Neural-network predictions for real and hypothetical materials (not first-principles results).

Q: What does ML-r²SCAN+rVV10 with HSE06 band edges give for a substitutional lanthanum impurity at the strontium site (LaSr) in trigonal SrMg2As2 [P-3m1] (remark: further charges may be stable)?
A: The charge-state transition level (+1/0) referenced to the VBM is 1.88 eV.

Q: What does ML-DFT-HSE06 give for a substitutional zirconium impurity at the erbium site (ZrEr) in rhombohedral NaErS2 [R-3m] (remark: further charges may be stable; 4f levels left out)?
A: The charge-state transition level (+1/0) referenced to the VBM is 2.51 eV.

Task: estimate the ML-DD-RSH-CAM result for a missing oxygen atom (VO) in tetragonal HfTi2O6 [P42/mnm] (remark: further charges may be stable).
Answer: charge-state transition level (+1/0) referenced to the VBM 4.24 eV

Task: estimate the ML-r²SCAN with HSE06 band edges result for a substitutional tantalum impurity at the oxygen site (TaO) in orthorhombic BaZn2O3 [Immm] (remark: further charges may be stable).
Answer: charge-state transition level (+1/0) referenced to the VBM 2.25 eV

Task: estimate the ML-DFT-HSE06 result for a substitutional chlorine impurity at the oxygen site (ClO) in triclinic Sr2TiSnW2O10 [P-1] (remark: further charges may be stable).
Answer: charge-state transition level (+1/0) referenced to the VBM 0.97 eV

Task: estimate the ML-r²SCAN+rVV10 with HSE06 band edges result for a missing bromine atom (VBr) in triclinic Li2PbPaBr8 [P-1] (remark: further charges may be stable).
Answer: charge-state transition level (+1/0) referenced to the VBM 1.72 eV

Task: estimate the ML-DFT-HSE06 result for a substitutional fluorine impurity at the sulfur site (FS) in rhombohedral ScTeS3 [R-3] (remark: further charges may be stable).
Answer: charge-state transition level (+1/0) referenced to the VBM 0.59 eV

Q: What does ML-DFT-HSE06 give for tin on the calcium site (SnCa) in cubic Ca6SnO8 [Fm-3m] (remark: further charges may be stable)?
A: The charge-state transition level (+1/0) referenced to the VBM is 3.23 eV.

Task: estimate the ML-DFT-HSE06 result for a substitutional zinc impurity at the copper site (ZnCu) in tetragonal CuAlSe2 [I-42d] (remark: further charges may be stable).
Answer: charge-state transition level (+1/0) referenced to the VBM 2.22 eV

Q: What does ML-r²SCAN with HSE06 band edges give for a substitutional gallium impurity at the vanadium site (Ga_V) in orthorhombic Ba2VN3 [Cmce] (remark: further charges may be stable)?
A: The charge-state transition level (+1/0) referenced to the VBM is 0.53 eV.

Task: estimate the ML-DD-RSH-CAM result for a substitutional nitrogen impurity at the oxygen site (NO) in monoclinic Li6Ho(LaO3)3 [P21/c] (remark: further charges may be stable; 4f levels left out).
Answer: charge-state transition level (+1/0) referenced to the VBM 2.29 eV

Q: What does ML-r²SCAN with HSE06 band edges give for a substitutional molybdenum impurity at the arsenic site (MoAs) in monoclinic AuGeAs [C2] (remark: further charges may be stable)?
A: The charge-state transition level (+1/0) referenced to the VBM is 0.16 eV.

Task: estimate the ML-r²SCAN with HSE06 band edges result for hydrogen at an interstitial site (H_i) in monoclinic CaO2 [C2/c] (remark: further charges may be stable).
Answer: charge-state transition level (+1/0) referenced to the VBM 1.15 eV

Task: estimate the ML-DFT-HSE06 result for As vacancy in CdIn2GeAs4 [I-42m] (remark: further charges may be stable).
Answer: charge-state transition level (+1/0) referenced to the VBM 0.46 eV

Task: estimate the ML-r²SCAN with HSE06 band edges result for a substitutional tungsten impurity at the tantalum site (WTa) in orthorhombic CaBi2Ta2O9 [Cmc21] (remark: further charges may be stable).
Answer: charge-state transition level (+1/0) referenced to the VBM 3.27 eV

Task: estimate the ML-DD-RSH-CAM result for phosphorus on the selenium site (PSe) in rhombohedral Mg2P2Se6 [R-3] (remark: further charges may be stable).
Answer: charge-state transition level (+1/0) referenced to the VBM 0.77 eV

Q: What does ML-DFT-HSE06 give for a substitutional oxygen impurity at the fluorine site (OF) in rhombohedral RhF3 [R-3c] (remark: further charges may be stable)?
A: The charge-state transition level (+1/0) referenced to the VBM is 0.32 eV.

Task: estimate the ML-DD-RSH-CAM result for a substitutional lanthanum impurity at the calcium site (LaCa) in orthorhombic CaZnO2 [Pna21] (remark: further charges may be stable).
Answer: charge-state transition level (+1/0) referenced to the VBM 5.51 eV

Task: estimate the ML-DD-RSH-CAM result for a missing oxygen atom (VO) in monoclinic Mg3ZnSnO6 [C2/m] (remark: further charges may be stable).
Answer: charge-state transition level (+1/0) referenced to the VBM 3.92 eV

Q: What does ML-DFT-HSE06 give for a lanthanum interstitial (La_i) in hexagonal La2(ClO3)(OH)3 [P-62m] (remark: further charges may be stable)?
A: The charge-state transition level (+1/0) referenced to the VBM is 4.56 eV.

Task: estimate the ML-DFT-HSE06 result for an antimony interstitial (Sb_i) in cubic Ga3AlSb4 [P-43m] (remark: further charges may be stable).
Answer: charge-state transition level (+1/0) referenced to the VBM 0.53 eV

Q: What does ML-DFT-HSE06 give for a substitutional strontium impurity at the silver site (SrAg) in rhombohedral AgInS2 [R-3m] (remark: further charges may be stable)?
A: The charge-state transition level (+1/0) referenced to the VBM is 0.88 eV.

Task: estimate the ML-DD-RSH-CAM result for a substitutional vanadium impurity at the germanium site in monoclinic MgGeO3 [C2/c] (remark: further charges may be stable).
Answer: charge-state transition level (+1/0) referenced to the VBM 2.83 eV

Q: What does ML-DFT-HSE06 give for La on Sr's site in SrSnTeO6 [P312] (remark: further charges may be stable)?
A: The charge-state transition level (+1/0) referenced to the VBM is 4.34 eV.

Q: What does ML-DFT-HSE06 give for a substitutional niobium impurity at the tin site (NbSn) in cubic Sn3N4 [I-43d] (remark: further charges may be stable)?
A: The charge-state transition level (+1/0) referenced to the VBM is 1.39 eV.

Q: What does ML-r²SCAN+rVV10 with HSE06 band edges give for a substitutional yttrium impurity at the cadmium site (YCd) in monoclinic HgCd2S3 [Cc] (remark: further charges may be stable)?
A: The charge-state transition level (+1/0) referenced to the VBM is 1.49 eV.

Task: estimate the ML-DFT-HSE06 result for Sb on Sr's site in SrMnS2 [Cmcm] (remark: further charges may be stable).
Answer: charge-state transition level (+1/0) referenced to the VBM 1.67 eV

Q: What does ML-r²SCAN with HSE06 band edges give for a substitutional chlorine impurity at the sulfur site (ClS) in orthorhombic Ho4GaSbS9 [Aea2] (remark: further charges may be stable; 4f levels left out)?
A: The charge-state transition level (+1/0) referenced to the VBM is 2.41 eV.

Task: estimate the ML-DFT-HSE06 result for a substitutional aluminum impurity at the beryllium site (AlBe) in tetragonal CdBeTe2 [I-42d] (remark: further charges may be stable).
Answer: charge-state transition level (+1/0) referenced to the VBM 2.46 eV

Task: estimate the ML-DFT-HSE06 result for a substitutional selenium impurity at the iodine site (SeI) in rhombohedral BiI3 [R-3] (remark: further charges may be stable).
Answer: charge-state transition level (+1/0) referenced to the VBM 0.75 eV

Task: estimate the ML-r²SCAN with HSE06 band edges result for a missing zirconium atom (VZr) in monoclinic ZrO2 [P21/c] (remark: further charges may be stable).
Answer: charge-state transition level (+1/0) referenced to the VBM 0.93 eV

Task: estimate the ML-DFT-HSE06 result for a substitutional carbon impurity at the phosphorus site (CP) in orthorhombic Zn7P10 [Fdd2] (remark: further charges may be stable).
Answer: charge-state transition level (+1/0) referenced to the VBM 0.36 eV